Crystal, Symmetry, Theory, Electrical resistivity at 300 K [μΩ·cm]
V5Cr2Te10Se8, "P2/m, No. 10", ML-r2SCAN meta-GGA, 149
Y3Ta2N6, "Amm2, No. 38", ML-r2SCAN meta-GGA, 72
Sr2PdGe, "R3m, No. 160", ML-PBEsol with spin–orbit coupling, 40.9
ZrNi2Al3, "P6/mmm, No. 191", ML-r2SCAN meta-GGA, 17.3
Sc9Si2Ge6BPt3Rh6, "Cmm2, No. 35", ML-DFT (PBEsol), 60
SrY2Al7Ge4B, I-42m, ML-r2SCAN meta-GGA, 40.1
Zr3ZnC, "Cmcm, No. 63", ML-r2SCAN meta-GGA, 59
LaCuGe3, I4mm, ML-r2SCAN meta-GGA, 24.7
Y10Fe2Sn3Ge7C2, Amm2, ML-r2SCAN meta-GGA, 107
ReN (rhenium mononitride), "Pmma, No. 51", ML-DFT (PBEsol), 13.9
Zr18Zn2Te4PdPb2, "P4/mmm, No. 123", ML-r2SCAN meta-GGA, 64
Th4GaAs3, "Pm-3m, No. 221", ML-r2SCAN meta-GGA, 22.8
TiTeSi, "C2/c, No. 15", ML-r2SCAN meta-GGA, 38.1
Mg2NbIr3, Cmmm, ML-PBEsol with spin–orbit coupling, 17.7
SiSn3Ge4Pt2, "Pnnm, No. 58", ML-r2SCAN meta-GGA, 36.9
HfMg2Co2B, "Cm, No. 8", ML-r2SCAN meta-GGA, 32.4
Sc2Ti6N7, "P4_332, No. 212", ML-r2SCAN meta-GGA, 47
SrIn, "Fd-3m, No. 227", ML-r2SCAN meta-GGA, 50
Zr3GeC, "Pmmn, No. 59", ML-r2SCAN meta-GGA, 41.3
Ag3Sn4SbTe5, "C2, No. 5", ML-PBEsol with spin–orbit coupling, 79
Ti5MnSb2, "I4/mcm, No. 140", ML-PBEsol with spin–orbit coupling, 107
Hg24Ge3Sb11, "C2/m, No. 12", ML-PBEsol with spin–orbit coupling, 115
Ba2Sr5Mg, Pbam, ML-DFT (PBEsol), 73
Ce2BC2, "I4/mmm, No. 139", ML-r2SCAN meta-GGA, 39.8